ML-r²SCAN predicts that FeLa12Sn2Zn2 (Fm-3m) has an interband ε_2 averaged over 800–2500 nm of 51.6.
ML-r2SCAN shifted to the HSE06 gap gives Cu2GeHgSe2Te2 (C2) an α_dir(589 nm) of 32.3 per μm.
ML-r2SCAN+rVV10 predicts that ordered Mg0.8Cd0.2Se0.1S0.9 (P3m1) has an elastic modulus of 52 GPa.
ML-r²SCAN predicts that BaSr2Be3F12 (R-3m) (at 300 K) has a median lifetime of the phonons responsible for heat conduction of 1.83 ps.
ML-r2SCAN+U predicts that BaO4Sn2 (Imma) has a net magnetization of 0.000 μB per atom.
ML-r²SCAN predicts that O2TeY2 (P-3m1) has a hole polaron stabilization energy of 80 meV.
ML-r2SCAN+U gives Co2Ge5MnO8 (P1) a hole density-of-states effective mass of 5.4 m_e.
ML-r²SCAN predicts that Ba3I2Pd (C2/m) has a Fermi-surface rms average of v_F of 2.08 ×10⁵ m/s.
ML-r²SCAN predicts that Al23B50Ga5Ge (R-3m) has a universal anisotropy index A^U of 1.87.
ML-r²SCAN gives HfMn2Se10V3 (C2) a vibrational contribution to the free energy at 1000 K of -417 meV/atom.
ML-r²SCAN predicts that the ClDyMoO4 (001) surface (C2/m) (remark: 4f levels left out) has an estimated forbidden gap width at the crystal surface of 2.84 eV.
ML-r2SCAN+SOC gives Br4HgRb2 (P21/c) a r2SCAN+SOC band gap of 2.81 eV.